ML-r2SCAN+U+rVV10 gives Cs3Cr2Cl9 (cesium chromium chloride) in P63/mmc (300 K) a percentage of the inverse lifetime of heat-carrying phonons due to four-phonon collisions of 11.5.

ML-DFT (r2SCAN) gives Sr2Gd2Si4O13 in C2/c (300 K) a percentage of the inverse lifetime of heat-carrying phonons due to four-phonon collisions of 8.6.

ML-DFT (r2SCAN) gives ScB3O6 in Ibam (300 K) a percentage of the inverse lifetime of heat-carrying phonons due to four-phonon collisions of 11.3.

ML-DFT (r2SCAN) predicts that Sn(SO3)2 in P21/c (300 K) has a percentage of the inverse lifetime of heat-carrying phonons due to four-phonon collisions of 33.0.

ML-r2SCAN+U gives GeV2O6 in P-1 (300 K) a percentage of the inverse lifetime of heat-carrying phonons due to four-phonon collisions of 3.97.

ML-r2SCAN+U predicts that Li3NiO3 in Pnnm (at 300 K) has a percentage of the inverse lifetime of heat-carrying phonons due to four-phonon collisions of 7.1.

ML-DFT (r2SCAN) predicts that RaGa12O19 (radium gallium oxide) in P63mc (300 K) has a percentage of the inverse lifetime of heat-carrying phonons due to four-phonon collisions of 5.70.

ML-DFT (r2SCAN) predicts that Sm3Fe3Te2O15 in P-421c (300 K) has a percentage of the inverse lifetime of heat-carrying phonons due to four-phonon collisions of 5.9.

ML-DFT (r2SCAN) predicts that Bi2MgGeO6 in Pbcn (300 K) has a percentage of the inverse lifetime of heat-carrying phonons due to four-phonon collisions of 17.4.

ML-DFT (r2SCAN) predicts that Y2Pt2S7 (yttrium platinum sulfide) in Fd-3m (300 K) has a percentage of the inverse lifetime of heat-carrying phonons due to four-phonon collisions of 4.39.

ML-DFT (r2SCAN) predicts that Bi4As2O11 in P63/mcm (300 K) has a percentage of the inverse lifetime of heat-carrying phonons due to four-phonon collisions of 13.4.

ML-DFT (r2SCAN) predicts that VPdLaO6 (vanadium palladium lanthanum oxide) in P-31c (300 K) has a percentage of the inverse lifetime of heat-carrying phonons due to four-phonon collisions of 7.1.

ML-r2SCAN+rVV10 predicts that WBSe3 in R3m (300 K) has a percentage of the inverse lifetime of heat-carrying phonons due to four-phonon collisions of 2.58.

ML-DFT (r2SCAN) predicts that Sm6Bi2PtAu2O16 in R3m (300 K) has a percentage of the inverse lifetime of heat-carrying phonons due to four-phonon collisions of 9.8.

ML-r2SCAN+U gives CeMoF6 in P312 (at 300 K) a percentage of the inverse lifetime of heat-carrying phonons due to four-phonon collisions of 20.2.

ML-DFT (r2SCAN) predicts that RbSm2CuS4 (rubidium samarium copper sulfide) in Cmcm (300 K) has a percentage of the inverse lifetime of heat-carrying phonons due to four-phonon collisions of 12.0.

ML-DFT (r2SCAN) gives Sr2CuWO6 (strontium copper tungsten oxide) in I4/mmm (300 K) a percentage of the inverse lifetime of heat-carrying phonons due to four-phonon collisions of 17.4.

ML-r2SCAN+U gives BaV4O10·4H2O in P-1 (300 K) a percentage of the inverse lifetime of heat-carrying phonons due to four-phonon collisions of 18.2.

ML-DFT (r2SCAN) gives ZnHPO3 in R-3 (300 K) a percentage of the inverse lifetime of heat-carrying phonons due to four-phonon collisions of 21.5.

ML-r2SCAN+rVV10 predicts that Li4TiTe4 (lithium titanium telluride) in Fdd2 (300 K) has a percentage of the inverse lifetime of heat-carrying phonons due to four-phonon collisions of 19.8.

ML-DFT (r2SCAN) gives BaZn3Zr4O12 (barium zinc zirconium oxide) in Pm (300 K) a percentage of the inverse lifetime of heat-carrying phonons due to four-phonon collisions of 12.9.

ML-r2SCAN+rVV10 predicts that Sr3Se4 (strontium selenide) in Fdd2 (300 K) has a percentage of the inverse lifetime of heat-carrying phonons due to four-phonon collisions of 6.6.

ML-r2SCAN+rVV10 gives C14H12Ge3N2O12 in P-1 (300 K) a percentage of the inverse lifetime of heat-carrying phonons due to four-phonon collisions of 26.3.

ML-r2SCAN+rVV10 gives CuBe2InTe4 (copper beryllium indium telluride) in I-42m (300 K) a percentage of the inverse lifetime of heat-carrying phonons due to four-phonon collisions of 11.9.